These calculated values have been blurred a little, so none is exact

According to approximate HSE06, the Ge_Zr-Ti_Zr complex in monoclinic ZrO2 has a ε(+1/0) above the valence band maximum of 0.74 eV.